Formula & Method & Remark & Formation energy E_f [eV/atom] \\
\hline
amorphous La2O3–SiO2–Ta2O5–Sc2O3 (33.8 mol% La2O3, 52.9 mol% SiO2, 6.6 mol% Ta2O5, 6.6 mol% Sc2O3) & ML-r2SCAN & a learned potential made the glass & -3.42 \\
amorphous Ge4Si36Se60 (at.%) & ML-r²SCAN+D3 & a learned potential made the glass & -0.33 \\
amorphous Si0.66Sr0.34O0.88N0.52 & ML-r2SCAN & a learned potential made the glass & -2.35 \\
amorphous SiO2–Ta2O5 (86.4 mol% SiO2, 13.6 mol% Ta2O5) & ML-r2SCAN & a learned potential made the glass & -2.93 \\
amorphous Si14Te86 (at.%) & ML-r²SCAN+D3 & a learned potential made the glass & 0.08 \\
amorphous Sb68Al32 oxide & ML-r2SCAN & a learned potential made the glass & -2.16 \\
amorphous S10Ga10Te69Se11 & ML-r²SCAN+D3 & a learned potential made the glass & -0.05 \\
amorphous Si8Te69Se23 (at.%) & ML-r²SCAN+D3 & a learned potential made the glass & 0.03 \\
amorphous Ge24Te63S13 & ML-r²SCAN+D3 & a learned potential made the glass & 0.01 \\
amorphous Al2O3–Y2O3–TiO2 (55.7 mol% Al2O3, 33 mol% Y2O3, 11.3 mol% TiO2) & ML-r2SCAN & a learned potential made the glass & -3.37 \\
amorphous Al2O3–La2O3–SiO2–Ta2O5 (56.1 mol% Al2O3, 14 mol% La2O3, 24.6 mol% SiO2, 5.3 mol% Ta2O5) & ML-r2SCAN & a learned potential made the glass & -3.21 \\
amorphous Si0.92Sc0.08O1.52N0.29 & ML-r2SCAN & a learned potential made the glass & -2.61 \\
amorphous As93Sc7 oxide & ML-r2SCAN & a learned potential made the glass & -1.89 \\
amorphous La47Sr22S20Ti11 oxide & ML-r2SCAN & a learned potential made the glass & -3.27 \\
amorphous Si28S72 (at.%) & ML-r²SCAN+D3 & a learned potential made the glass & -0.56 \\
amorphous SiO2–La2O3 (96.4 mol% SiO2, 3.6 mol% La2O3) & ML-r2SCAN & a learned potential made the glass & -2.98 \\
amorphous La0.62Si0.38O1.19N0.33 & ML-r2SCAN & a learned potential made the glass & -2.98 \\
amorphous Ge37As8Se55 & ML-r²SCAN+D3 & a learned potential made the glass & -0.13 \\
amorphous SiO2–Y2O3–Al2O3 (69.3 mol% SiO2, 19 mol% Y2O3, 11.8 mol% Al2O3) & ML-r2SCAN & a learned potential made the glass & -3.21 \\
amorphous Ge98Sr2 oxynitride with 23% N & ML-r2SCAN & a learned potential made the glass & -1.70 \\
amorphous SiO2–La2O3–TiO2 (62.8 mol% SiO2, 28.2 mol% La2O3, 9 mol% TiO2) & ML-r2SCAN & a learned potential made the glass & -3.34 \\
amorphous Al2O3–SiO2–Ta2O5–Sc2O3 (29 mol% Al2O3, 47.3 mol% SiO2, 17.6 mol% Ta2O5, 6.1 mol% Sc2O3) & ML-r2SCAN & a learned potential made the glass & -3.05 \\
amorphous SiO2–La2O3–TiO2 (58.5 mol% SiO2, 17 mol% La2O3, 24.6 mol% TiO2) & ML-r2SCAN & a learned potential made the glass & -3.21 \\
amorphous As24Si33S36Se7 & ML-r²SCAN+D3 & a learned potential made the glass & -0.31 \\